A fitted model's guesses for real and hypothetical materials (not simulated directly)

tetragonal Ba$_{2}$MgAg$_{5}$ (I4/mmm, no. 139) / ML-r2SCAN / Debye sound velocity v$_{D}$ 1.73 km s⁻¹
ZrPdSi (P21/m) / ML-r2SCAN / Debye sound velocity v$_{D}$ 3.89 km s⁻¹
monoclinic Y$_{4}$BiCSe$_{2}$ (P2/m, no. 10) / ML-r²SCAN+rVV10 / Debye sound velocity v$_{D}$ 3.12 km s⁻¹
tetragonal V$_{3}$Ni$_{2}$Zn (P4/mmm, no. 123) / ML-r2SCAN / Debye sound velocity v$_{D}$ 3.54 km s⁻¹
monoclinic Ca$_{2}$Rh$_{2}$Al$_{3}$Mg (Cm, no. 8) / ML-r2SCAN / Debye sound velocity v$_{D}$ 3.19 km s⁻¹
triclinic C$_{6}$H$_{8}$AgClN$_{2}$ (P$\bar{1}$, no. 2) / ML-r²SCAN+rVV10 / Debye sound velocity v$_{D}$ 1.78 km s⁻¹
triclinic C$_{14}$H$_{28}$N$_{2}$O$_{12}$In (P$\bar{1}$, no. 2) / ML-r²SCAN+rVV10 / Debye sound velocity v$_{D}$ 2.41 km s⁻¹
La5Y3Ga5FeGe2Ru (P-3m1) / ML-r2SCAN / Debye sound velocity v$_{D}$ 2.48 km s⁻¹
rhombohedral Ca$_{2}$Bi$_{3}$TiS$_{8}$ (R$\bar{3}$m, no. 166) / ML-r2SCAN / Debye sound velocity v$_{D}$ 2.04 km s⁻¹
CaYGe2 (Amm2) / ML-r2SCAN / Debye sound velocity v$_{D}$ 3.51 km s⁻¹
Ag3Si (I4/mmm) / ML-r2SCAN / Debye sound velocity v$_{D}$ 2.02 km s⁻¹
tetragonal ScTi$_{5}$ (P4/nmm, no. 129) / ML-r2SCAN / Debye sound velocity v$_{D}$ 3.61 km s⁻¹